Y21Mo7C30 (I41md) / ML-DFT (r2SCAN) / E_coh: 6.61 eV atom⁻¹
rubidium lithium silver antimonide (RbLiAgSb) (No. 164) / ML-r2SCAN+rVV10 / E_coh: 2.52 eV atom⁻¹
Ba₃Y₂Nb₁₄SnO₄₂ (No. 4) / ML-DFT (r2SCAN) / E_coh: 6.72 eV atom⁻¹
Li3TlIn2S6 (C2/m) / ML-DFT (r2SCAN) / E_coh: 3.34 eV atom⁻¹
In₄GeSe₂S₆ (No. 51) / ML-r2SCAN+rVV10 / E_coh: 3.59 eV atom⁻¹
Se₁₀H₈FScO₄ (No. 2) / ML-r2SCAN+rVV10 / E_coh: 3.52 eV atom⁻¹
strontium manganese titanium oxide (Sr₁₈MnTi₈O₃₆) (No. 69) / ML-DFT (r2SCAN) / E_coh: 6.07 eV atom⁻¹
LaYW2N6 (C2/m) / ML-DFT (r2SCAN) / E_coh: 6.44 eV atom⁻¹